ML estimates for real and hypothetical materials

1. amorphous B0.4Nb0.34Si0.26Ox: ML-r2SCAN (remark: a learned potential made the glass) static dielectric constant 7.8
2. amorphous Al0.68Mg0.24Lu0.08Ox: ML-r2SCAN (remark: a learned potential made the glass) static dielectric constant 9.3
3. amorphous S0.37Sb0.36Se0.27: ML-r2SCAN (remark: a learned potential made the glass) static dielectric constant 23.1
4. amorphous hafnium scandium zirconium oxynitride (Hf0.68Sc0.22Zr0.1O0.906N0.656): ML-r2SCAN (remark: a learned potential made the glass) static dielectric constant 24.5
5. amorphous zirconium silicon oxynitride (Zr0.93Si0.07O1.042N0.639): ML-r2SCAN (remark: a learned potential made the glass) static dielectric constant 27.1
6. amorphous Hf62Si22Te9Ta7 oxide: ML-r2SCAN (remark: a learned potential made the glass) static dielectric constant 14.0
7. amorphous Sb21Si24Ti55: ML-r2SCAN (remark: a learned potential made the glass) static dielectric constant 18.6
8. amorphous gallium boron bismuth oxynitride (Ga0.71B0.2Bi0.09O0.6N0.6): ML-r2SCAN (remark: a learned potential made the glass) static dielectric constant 12.9
9. amorphous Ca0.78Si0.11Zr0.08Ti0.03Ox: ML-r2SCAN (remark: a learned potential made the glass) static dielectric constant 13.7
10. amorphous gallium boron barium oxynitride (Ga0.62B0.3Ba0.08O1.08N0.253): ML-r2SCAN (remark: a learned potential made the glass) static dielectric constant 9.8
11. amorphous ZnMgOx (Zn:Mg = 67:33): ML-r2SCAN (remark: a learned potential made the glass) static dielectric constant 11.0
12. amorphous zirconium aluminum oxynitride (Zr0.94Al0.06O1.313N0.438): ML-r2SCAN (remark: a learned potential made the glass) static dielectric constant 26.4
13. amorphous Sb0.67H0.28N0.05 (mass density 2.093 g cm⁻³): ML-r2SCAN (remark: a learned potential made the glass) static dielectric constant 24.7
14. amorphous zinc indium gallium oxide (In/(Zn+In+Ga) = 0.16, Ga/(Zn+In+Ga) = 0.11): ML-r2SCAN (remark: a learned potential made the glass) static dielectric constant 13.0
15. amorphous Sn73S27 oxide: ML-r2SCAN (remark: a learned potential made the glass) static dielectric constant 11.5
16. amorphous Al0.56Ta0.44Ox: ML-r2SCAN (remark: a learned potential made the glass) static dielectric constant 12.1
17. amorphous Si0.64B0.14Y0.14Ba0.08Ox: ML-r2SCAN (remark: a learned potential made the glass) static dielectric constant 6.42
18. amorphous Zn0.41Al0.38Nb0.21Ox: ML-r2SCAN (remark: a learned potential made the glass) static dielectric constant 13.7
19. amorphous Nb0.62Ta0.2Ge0.18Ox: ML-r2SCAN (remark: a learned potential made the glass) static dielectric constant 18.1
20. amorphous Zn36Si37La27 oxide: ML-r2SCAN (remark: a learned potential made the glass) static dielectric constant 12.8
21. amorphous silicon barium oxynitride (Si0.6Ba0.4O0.625N0.65): ML-r2SCAN (remark: a learned potential made the glass) static dielectric constant 11.9
22. amorphous silicon-carbon (77 at.% Si and 23 at.% C, mass density 2.671 g cm⁻³): ML-r2SCAN (remark: a learned potential made the glass) static dielectric constant 18.6
23. amorphous Ge42Te41Ti11Al6 oxide: ML-r2SCAN (remark: a learned potential made the glass) static dielectric constant 12.8
24. amorphous La0.91Li0.09Ox: ML-r2SCAN (remark: a learned potential made the glass) static dielectric constant 25.9